formula; symmetry; theory; result
MgCrO₄; Cmcm; ML-HSE06, on the structure from r2SCAN+U; electronic permittivity 3.5
Zn2MnWO6; R3; ML-hybrid DFT (HSE06); electronic permittivity 4.8
Ca₈Eu₄TaSb₃O₂₄; P2₁/c; ML-hybrid DFT (HSE06); electronic permittivity 3.7
TlScS₂; R3̄m; ML-hybrid DFT (HSE06); electronic permittivity 7.5
LaAl₄Au₃O₁₂; R3̄c; ML-hybrid DFT (HSE06); electronic permittivity 4.8
KSrCl₃; Pm3̄m; ML-r2SCAN and r2SCAN+rVV10; electronic permittivity 2.4
K2LaIO6; Fm-3m; ML-hybrid DFT (HSE06); electronic permittivity 3.3
BaLu₂ZnO₅; Pnma; ML-DFT (r2SCAN); electronic permittivity by r2SCAN 4.2